Example 2.3. C2/c Li2RuSe3 has an ML-estimated lattice thermal conductivity κ_L of 0.95 W/(m K).
Example 2.3. Eu2CdSn2 has an ML-estimated lattice thermal conductivity κ_L of 2.60 W/(m K).
Example 2.3. HoCoSb (F-43m, cubic) has an ML-estimated lattice thermal conductivity κ_L of 2.16 W/(m K).
Example 2.3. CdGeAg2 has an ML-estimated lattice thermal conductivity κ_L of 1.02 W/(m K).